Values estimated by a neural network for materials that may not exist (not calculations)

Ga3O3Sc (C2/m) by ML-HSE -> estimated band gap 0.00 eV
Ag2Hg2SiSe3S2 (C2) by ML-GW (G₀W₀@HSE06) -> estimated band gap 1.39 eV
Pbam Ru5Si3(010) on I4/mmm Ca2TiO4(001) by ML-r2SCAN+rVV10 with HSE06 band edges (remark: this method failed a lab check) -> ΦBn 0.30 eV
(001) B4Be2Ta surface (Immm) by ML-r²SCAN -> surface energy 1.67 J m⁻²
(10-13) AuNiSn2 surface (P-3m1) by ML-r²SCAN -> E_vac − EF 4.48 eV
AlHfMo9NbV6 (Amm2) by ML-r²SCAN -> intraband plasma frequency 4.22 eV
As2S6Te (R3) by ML-HSE -> electronic dielectric constant 8.9
Hf0.93Y0.07O1.766N0.133 glass by ML-r2SCAN with HSE06's shift (remark: a learned potential made the glass; this method failed a lab check) -> estimated Tauc band gap 4.51 eV
GeS3Sc6 (P2_1/m) by ML-r²SCAN -> electrical resistivity at 300 K 147 μΩ·cm
AlBa3LaO8Si (P2_1) by ML-r²SCAN -> bulk modulus 84 GPa
film of hexagonal CdS(10-10) on tetragonal AgYTe2(100) by ML-r2SCAN+rVV10 with HSE06 band edges -> hole barrier from CdS into AgYTe2 -1.32 eV
Fm-3m Li2O(111) on P-3m1 BaMg2Sb2(0001) by ML-r2SCAN+rVV10 with HSE06 band edges -> hole barrier from Li2O into BaMg2Sb2 -2.84 eV